Output of a DFT surrogate for real and hypothetical materials (not simulated directly):

Task: estimate the ML-HSE06+SOC result for In0.5Ga0.5P/In0.6875Al0.3125P on GaP0.0625Sb0.9375(001) (remark: this method failed a lab check).
Answer: VBO (In0.5Ga0.5P relative to In0.6875Al0.3125P) 0.22 eV

Q: What does ML-HSE06+SOC give for In0.625Ga0.375As/GaAs0.3125P0.6875 on In0.375Ga0.625As(001) (remark: this method failed a lab check)?
A: The VBO (In0.625Ga0.375As relative to GaAs0.3125P0.6875) is 0.11 eV.

Task: estimate the ML-HSE06+SOC result for the interface of ZnxCd1−xSe (x = 0.1875) with Al0.625Ga0.375As0.5Sb0.5, (110) orientation, at the in-plane lattice constant of GaSb (remark: this method failed a lab check).
Answer: VBO (Zn0.1875Cd0.8125Se relative to Al0.625Ga0.375As0.5Sb0.5) -1.10 eV

Q: What does ML-HSE06+SOC give for ZnSe/Al0.8125Ga0.1875As0.3125P0.6875 on GaAs(001) (remark: this method failed a lab check)?
A: The VBO (ZnSe relative to Al0.8125Ga0.1875As0.3125P0.6875) is -0.31 eV.

Q: What does ML-HSE06+SOC give for the interface of ZnxCd1−xSe (x = 0.25) with CdS1−xSex (x = 0.5625), (001) orientation, at the in-plane lattice constant of InP (remark: this method failed a lab check)?
A: The VBO (Zn0.25Cd0.75Se relative to CdS0.4375Se0.5625) is 0.20 eV.

Q: What does ML-HSE06+SOC give for In0.125Al0.875As/In0.3125Al0.6875As0.625P0.375 on GaAs(110) (remark: this method failed a lab check)?
A: The VBO (In0.125Al0.875As relative to In0.3125Al0.6875As0.625P0.375) is 0.04 eV.

Task: estimate the ML-HSE06+SOC result for the interface of Cd0.3125Mg0.6875S0.5625Te0.4375 with In0.625Ga0.375As0.875Sb0.125, (110) orientation, at the in-plane lattice constant of CdSe (remark: this method failed a lab check).
Answer: VBO (Cd0.3125Mg0.6875S0.5625Te0.4375 relative to In0.625Ga0.375As0.875Sb0.125) -1.06 eV

Task: estimate the ML-HSE06+SOC result for GaAs0.375Sb0.625/Hg0.6875Zn0.25Cd0.0625Se on ZnTe(001) (remark: this method failed a lab check).
Answer: VBO (GaAs0.375Sb0.625 relative to Hg0.6875Zn0.25Cd0.0625Se) 0.73 eV

Q: What does ML-HSE06+SOC give for the interface of CdxMg1−xS (x = 0.1875) with In0.25Al0.75As0.875Sb0.125, (110) orientation, at the in-plane lattice constant of GaSb (remark: this method failed a lab check)?
A: The VBO (Cd0.1875Mg0.8125S relative to In0.25Al0.75As0.875Sb0.125) is -1.89 eV.

Q: What does ML-HSE06+SOC give for the interface of InxGa1−xN (x = 0.25) with AlxGa1−xN (x = 0.3125), (0001) orientation, at the in-plane lattice constant of Al0.1875Ga0.8125N (remark: this method failed a lab check)?
A: The VBO (In0.25Ga0.75N relative to Al0.3125Ga0.6875N) is 0.54 eV.

Q: What does ML-HSE06+SOC give for the interface of In0.625Ga0.375As0.25P0.75 with In0.125Al0.75Ga0.125As0.625Sb0.375, (001) orientation, at the in-plane lattice constant of InP (remark: this method failed a lab check)?
A: The VBO (In0.625Ga0.375As0.25P0.75 relative to In0.125Al0.75Ga0.125As0.625Sb0.375) is -0.25 eV.

Task: estimate the ML-HSE06+SOC result for the interface of In0.125Ga0.875As0.0625P0.9375 with AlAs1−xPx (x = 0.8125), (001) orientation, at the in-plane lattice constant of GaP (remark: this method failed a lab check).
Answer: VBO (In0.125Ga0.875As0.0625P0.9375 relative to AlAs0.1875P0.8125) 0.54 eV

Q: What does ML-HSE06+SOC give for the interface of AlxGa1−xSb (x = 0.25) with In0.875Ga0.125As0.125P0.875, (001) orientation, at the in-plane lattice constant of AlSb (remark: this method failed a lab check)?
A: The VBO (Al0.25Ga0.75Sb relative to In0.875Ga0.125As0.125P0.875) is 0.55 eV.

Task: estimate the ML-HSE06+SOC result for the interface of Si1−xGex (x = 0.53125) with Si0.15625Ge0.75Sn0.09375, (001) orientation, at the in-plane lattice constant of Ge (remark: this method failed a lab check).
Answer: VBO (Si0.46875Ge0.53125 relative to Si0.15625Ge0.75Sn0.09375) -0.32 eV

Q: What does ML-HSE06+SOC give for the interface of AlAs1−xSbx (x = 0.5) with In0.625Ga0.375As0.6875Sb0.3125, (001) orientation, at the in-plane lattice constant of InP (remark: this method failed a lab check)?
A: The VBO (AlAs0.5Sb0.5 relative to In0.625Ga0.375As0.6875Sb0.3125) is -0.50 eV.

Q: What does ML-HSE06+SOC give for the interface of GaP1−xSbx (x = 0.4375) with In0.9375Al0.0625As0.125P0.875, (001) orientation, at the in-plane lattice constant of InP (remark: this method failed a lab check)?
A: The VBO (GaP0.5625Sb0.4375 relative to In0.9375Al0.0625As0.125P0.875) is 0.67 eV.

Q: What does ML-HSE06+SOC give for Al0.5625Ga0.4375As0.6875Sb0.3125/In0.125Al0.75Ga0.125As0.5625Sb0.4375 on AlAs0.25Sb0.75(110) (remark: this method failed a lab check)?
A: The VBO (Al0.5625Ga0.4375As0.6875Sb0.3125 relative to In0.125Al0.75Ga0.125As0.5625Sb0.4375) is 0.09 eV.

Q: What does ML-HSE06+SOC give for the interface of In0.375Al0.375Ga0.25As with InAs1−xPx (x = 0.375), (001) orientation, at the in-plane lattice constant of ZnSe0.4375Te0.5625 (remark: this method failed a lab check)?
A: The VBO (In0.375Al0.375Ga0.25As relative to InAs0.625P0.375) is -0.12 eV.

Task: estimate the ML-HSE06+SOC result for the interface of InxGa1−xAs (x = 0.5625) with ZnxMg1−xSe (x = 0.1875), (110) orientation, at the in-plane lattice constant of GaAs (remark: this method failed a lab check).
Answer: VBO (In0.5625Ga0.4375As relative to Zn0.1875Mg0.8125Se) 1.79 eV

Q: What does ML-HSE06+SOC give for the interface of GaAs with GaP1−xSbx (x = 0.9375), (001) orientation, at the in-plane lattice constant of Zn0.625Cd0.375Se (remark: this method failed a lab check)?
A: The VBO (GaAs relative to GaP0.0625Sb0.9375) is -0.74 eV.

Q: What does ML-HSE06+SOC give for the interface of In0.1875Al0.0625Ga0.75As with InxGa1−xAs (x = 0.375), (001) orientation, at the in-plane lattice constant of In0.25Al0.75As (remark: this method failed a lab check)?
A: The VBO (In0.1875Al0.0625Ga0.75As relative to In0.375Ga0.625As) is -0.05 eV.

Task: estimate the ML-HSE06+SOC result for GaAs0.125P0.875/In0.6875Al0.3125P on Al0.5625Ga0.4375P(001) (remark: this method failed a lab check).
Answer: VBO (GaAs0.125P0.875 relative to In0.6875Al0.3125P) -0.04 eV

Task: estimate the ML-HSE06+SOC result for the interface of In0.375Ga0.625As0.9375Sb0.0625 with In0.25Ga0.75As0.4375P0.5625, (001) orientation, at the in-plane lattice constant of GaAs (remark: this method failed a lab check).
Answer: VBO (In0.375Ga0.625As0.9375Sb0.0625 relative to In0.25Ga0.75As0.4375P0.5625) 0.49 eV

Q: What does ML-HSE06+SOC give for the interface of AlSb with In0.3125Al0.4375Ga0.25As, (001) orientation, at the in-plane lattice constant of GaSb (remark: this method failed a lab check)?
A: The VBO (AlSb relative to In0.3125Al0.4375Ga0.25As) is 0.18 eV.

Q: What does ML-HSE06+SOC give for the interface of AlxGa1−xN (x = 0.0625) with In0.25Al0.1875Ga0.5625N, (0001) orientation, at the in-plane lattice constant of AlN (remark: this method failed a lab check)?
A: The VBO (Al0.0625Ga0.9375N relative to In0.25Al0.1875Ga0.5625N) is -0.25 eV.

Task: estimate the ML-HSE06+SOC result for the interface of In0.5Ga0.5As0.0625Sb0.9375 with In0.5Ga0.5As0.875Sb0.125, (001) orientation, at the in-plane lattice constant of InP (remark: this method failed a lab check).
Answer: VBO (In0.5Ga0.5As0.0625Sb0.9375 relative to In0.5Ga0.5As0.875Sb0.125) 0.81 eV

Task: estimate the ML-HSE06+SOC result for Hg0.375Cd0.0625Mg0.5625S/In0.8125Al0.1875As0.6875P0.3125 on GaSb(001) (remark: this method failed a lab check).
Answer: VBO (Hg0.375Cd0.0625Mg0.5625S relative to In0.8125Al0.1875As0.6875P0.3125) -1.04 eV

Task: estimate the ML-HSE06+SOC result for the interface of Si1−xGex (x = 0.78125) with Al0.5Ga0.5As0.5Sb0.5, (001) orientation, at the in-plane lattice constant of GaSb (remark: this method failed a lab check).
Answer: VBO (Si0.21875Ge0.78125 relative to Al0.5Ga0.5As0.5Sb0.5) 0.48 eV

Task: estimate the ML-HSE06+SOC result for the interface of Si1−xGex (x = 0.53125) with Si1−xGex (x = 0.25), (110) orientation, at the in-plane lattice constant of Ge (remark: this method failed a lab check).
Answer: VBO (Si0.46875Ge0.53125 relative to Si0.75Ge0.25) 0.15 eV

Q: What does ML-HSE06+SOC give for the interface of AlxGa1−xAs (x = 0.8125) with InxAl1−xAs (x = 0.625), (001) orientation, at the in-plane lattice constant of InP (remark: this method failed a lab check)?
A: The VBO (Al0.8125Ga0.1875As relative to In0.625Al0.375As) is -0.11 eV.

Q: What does ML-HSE06+SOC give for the interface of In0.3125Al0.6875As0.5P0.5 with Zn0.3125Cd0.375Mg0.3125S0.6875Se0.3125, (001) orientation, at the in-plane lattice constant of In0.625Ga0.375As (remark: this method failed a lab check)?
A: The VBO (In0.3125Al0.6875As0.5P0.5 relative to Zn0.3125Cd0.375Mg0.3125S0.6875Se0.3125) is 0.98 eV.

Q: What does ML-HSE06+SOC give for the interface of Cd0.125Mg0.875S0.5Se0.5 with Ge, (001) orientation, at the in-plane lattice constant of Zn0.3125Mg0.6875Se (remark: this method failed a lab check)?
A: The VBO (Cd0.125Mg0.875S0.5Se0.5 relative to Ge) is -2.32 eV.